Estimated by a model fitted to DFT

[ML-r2SCAN+rVV10] P42/mnm IrO2(100)/Pnma TiSi(110): work of separation = 4.4 J/m²
[ML-r2SCAN+rVV10] Pnma BaCl2(001)/Pnma TlAgTe(100): work of separation = 0.5 J/m²
[ML-r2SCAN+rVV10] P42/mnm IrO2(100)/Pbcn FeAl3Si2(100): work of separation = 5 J/m²
[ML-r2SCAN+rVV10] I4/m Ga2Te5(121)/P4/nmm BaZrN2(001): work of separation = 0.7 J/m²
[ML-r2SCAN+rVV10] Fm-3m PaN(100)/P6/mmm YB2(10-11): work of separation = 1.8 J/m²
[ML-r2SCAN+rVV10] P6/mmm ThNi2(10-10)/P21/m In6S7(101) (remark: this method failed a lab check: work of separation): work of separation = 2.6 J/m²
[ML-r2SCAN+rVV10] Pm-3m VRh3(110) on P4/nmm SrTiN2(001) (remark: this method failed a lab check: work of separation): work of separation = 2.4 J/m²
[ML-r2SCAN+rVV10] P213 CoSi(110)/I4/mcm Ta2Ni(110): work of separation = 4.9 J/m²
[ML-r2SCAN+rVV10] P4/mbm RbAlF4(001)/P63mc AlN(10-10): work of separation = 0.3 J/m²
[ML-r2SCAN+rVV10] I4/mcm W2B(101)/P63mc CdSe(10-10) (remark: this method failed a lab check: work of separation): work of separation = 1.8 J/m²
[ML-r2SCAN+rVV10] Mo2N(001) covered by Zr(0001) (remark: this method has passed no lab check, and failed one on pairs that react): work of separation = 4.3 J/m²
[ML-r2SCAN+rVV10] Pmmn CuTe(001)/I41/amd ZrSiO4(100) (remark: this method failed a lab check: work of separation): work of separation = 0.3 J/m²
[ML-r2SCAN+rVV10] P213 FeSi(100)/P-4m2 CdZnTe2(100) [zincblende (110)]: work of separation = 1.2 J/m²
[ML-r2SCAN+rVV10] P6/mmm HfB2(11-20)/Fddd InOF(011) (remark: this method failed a lab check: work of separation): work of separation = 2.3 J/m²
[ML-r2SCAN+rVV10] Pm-3m LaPb3(100)/Fm-3m CaTe(100) (remark: this method failed a lab check: work of separation): work of separation = 0.6 J/m²
[ML-r2SCAN+rVV10] P42/mnm TiO2(110)/Pm-3m Na3OCl(110): work of separation = 0.7 J/m²
[ML-r2SCAN+rVV10] Fd-3m YIr2(110)/P63/mmc Ti2GaC(0001): work of separation = 4.9 J/m²
[ML-r2SCAN+rVV10] P4/mmm CuAu(001)/Pnma PdGe(101): work of separation = 3 J/m²
[ML-r2SCAN+rVV10] Pm-3m KMgF3(100)/P4/nmm SnO(001): work of separation = 0.3 J/m²
[ML-r2SCAN+rVV10] P4/mmm NbIr(110)/I41/amd YSi2(001): work of separation = 5.2 J/m²
[ML-r2SCAN+rVV10] Fd-3m C(100)/Imm2 SrSi6N8(010): work of separation = 3.8 J/m²
[ML-r2SCAN+rVV10] P4/mmm FeNi(001) on I4/mcm Ba3SiO5(112) (remark: this method failed a lab check: work of separation): work of separation = 0.4 J/m²
[ML-r2SCAN+rVV10] Rh(001) on Nb2C(01−11) (anti-CdI2 structure) (remark: this method has passed no lab check, and failed one on pairs that react): work of separation = 4.9 J/m²
[ML-r2SCAN+rVV10] P63/mmc PtSn(10-10)/I4/mmm WSi2(101): work of separation = 2.3 J/m²
[ML-r2SCAN+rVV10] Fddd TiSi2(001)/Pm-3m Ni3Si(111): work of separation = 4.7 J/m²
[ML-r2SCAN+rVV10] P63/mmc Hf2S(0001) on I4/mmm Gd2BiO2(101): work of separation = 3 J/m²
[ML-r2SCAN+rVV10] Pm-3m YMg(100)/Fm-3m BaO(100) (remark: this method failed a lab check: work of separation): work of separation = 1.8 J/m²
[ML-r2SCAN+rVV10] Fm-3m Co(110)/Pm-3m CuAu3(111): work of separation = 3.3 J/m²
[ML-r2SCAN+rVV10] P21/c SrBiO3(011)/Fm-3m Rb2TeCl6(111): work of separation = 0.4 J/m²
[ML-r2SCAN+rVV10] I4/mmm In(001)/Pm-3n Cr3Si(111): work of separation = 2.8 J/m²
[ML-r2SCAN+rVV10] P63/mmc TaS2(0001) on Fm-3m Co2MnGa(110): work of separation = 1.7 J/m²
[ML-r2SCAN+rVV10] Ta2O5(110) covered by Sr(001) (remark: this method failed a lab check: a work of adhesion's change between two substrates): work of separation = 1.8 J/m²